formula & space group & case & functional & result \\
\hline
CaFeB2 & Pnma & (203) surface & ML-BEEF-vdW, on RPBE's structures & energy of adsorption E$_{ad}$ of oxygen at the BEEF-vdW level -2.29 eV \\
Bi$_{2}$Pd$_{2}$Ba & P2$_{1}$/m & (20-1)-oriented surface & an ML model of the study of adsorption in HSE06 (starting from r²SCAN+rVV10's structures) & ΔE_H* (HSE06) -0.02 eV \\
MoNb$_{2}$O$_{7}$ & P1 & (001)-oriented surface & an ML model of the study of adsorption in HSE06+D4 (starting from r²SCAN+rVV10's structures) & CO adsorption energy (HSE06+D4) -0.77 eV \\
LaMoAsO & Pmn21 & (010) surface & an ML model of the study of adsorption in HSE06 (starting from r²SCAN's structures) & ΔE$_{ads}$(H$_{2}$O) at the HSE06 level -0.90 eV \\
Y3Ge2Si & Cmcm & (021) surface & ML-RPBE & DFT-RPBE adsorption energy E$_{ads}$ of O -1.79 eV \\
TiSc$_{4}$N$_{5}$ & I4/mmm & (114)-oriented surface & an ML model of the study of adsorption in HSE06+D4 (starting from r²SCAN's structures) & ΔE_H* (HSE06+D4) -0.10 eV \\
Fe6CP & C2 & (210) surface & ML-BEEF-vdW, on RPBE's structures & energy of adsorption E$_{ad}$ of oxygen at the BEEF-vdW level -0.61 eV \\
yttrium arsenide & P-6m2 & (10-10)-oriented surface & ML-DFT (r2SCAN) & r²SCAN ΔE$_{ads}$(O) -0.77 eV \\